Surrogate-model predictions

Interstitial N next to interstitial Na in monoclinic HfO2 in P21/c was studied in ML-estimated DFT-HSE06 (remark: shallow levels aren't counted), where its transition level above valence band (+2/0) equals 2.26 eV.